formula; symmetry; functional; c-axis electron effective mass [mₑ]
Rb2SrP4O12; I-4; ML-r²SCAN; 0.5
LaSm3O6; Cm; ML-r²SCAN; 0.8
CsDy2Ag3Te5; Cmcm; ML-r2SCAN+rVV10; 1.0
Na3Ag3CaF8; R-3m, #166; ML-r²SCAN; 0.6
AgCeMnWO6; R3m, #160; ML-r2SCAN+U; 4
Fe4PbN3O15; C2/m, #12; ML-r2SCAN+U; 6
CsDyZnTe3; Cmcm, #63; ML-r2SCAN+rVV10; 1.1
Ra3P2O8; P-3m1, #164; ML-r2SCAN+rVV10; 0.4
C4H4F3LiO6S; P2_1/c, #14; ML-r2SCAN+rVV10; 5
C14H10Cl4Ni2N8; P2_1/c, #14; ML-r2SCAN+rVV10; 7
CaMg2Ti3O9; Cmce, #64; ML-r²SCAN; 1.7
GaSiGeSe; P3m1, #156; ML-r2SCAN+rVV10; 0.3
Fr2PbBr2F2; I4/mmm; ML-r2SCAN+rVV10; 1.8
Ni(GeH3)2C2O4; C2/c; ML-r2SCAN+U+rVV10; 2.3
Cd2TiGeO6; P2_1/c, #14; ML-r²SCAN; 0.5
CdTi2O5; Cmcm, #63; ML-r²SCAN; 2.6
SrPb4S5; Immm, #71; ML-r2SCAN+rVV10; 0.8
Na2HgS2; Ibam, #72; ML-r²SCAN; 0.3
RbAlCl4; Pnma, #62; ML-r2SCAN+rVV10; 0.5
RbN3; I4/mcm; ML-r²SCAN; 1.8
Rb8Sc4I5Br5O5; Cc, #9; ML-r2SCAN+rVV10; 7
CaZnSbF; P4/nmm; ML-r²SCAN; 2.0
Sr2TeS; R-3m; ML-r2SCAN+rVV10; 0.4
Na3NiRu3O8; Pm, #6; ML-r2SCAN+U; 6
ZnCo3F8; C222, #21; ML-r2SCAN+U; 4
SrB2O4; Pbcn, #60; ML-r²SCAN; 0.5
YAsIrO6; P312, #149; ML-r²SCAN; 11
Ba2MnSb2; Cmc2_1, #36; ML-r2SCAN+rVV10; 0.7
Na3NbSe4; P3, #143; ML-r2SCAN+rVV10; 2.4
Rb2KTeO3F3; Fmm2, #42; ML-r²SCAN; 0.7
AgPbF3; R3c, #161; ML-r²SCAN; 1.0
Cs2PbUS4; P2/m, #10; ML-r2SCAN+rVV10; 5